Sr2YZn [R-3m] | ML-r²SCAN+rVV10 | shear modulus 12.0 GPa
orthorhombic Sc2Sn2O5 [Pcca] | ML-r²SCAN (remark: without LO-TO splitting) | highest zone-center phonon 687 cm-1
cubic ThO2 [I-43m] | ML-HSE | electronic permittivity 4.30
Fm-3m Ag(111) on F-43m GaP(111)A, fit 2 | ML-r²SCAN+rVV10 with HSE06 band edges (remark: this method failed a lab check) | electron barrier 1.38 eV
tetragonal Y2RhCrP2O2 [P-4m2] | ML-r²SCAN | bulk modulus 105 GPa
non-crystalline Ge11As11Sb30Se48 | ML-HSE (remark: a learned potential made the glass) | predicted gap without tail states 1.75 eV
orthorhombic PmCu2 [Cmme] | ML-r²SCAN (remark: 4f levels left out) | predicted band gap 0.00 eV
Li2MnSnSe4 [Pc], (011) surface | ML-r²SCAN | ionization potential 5.71 eV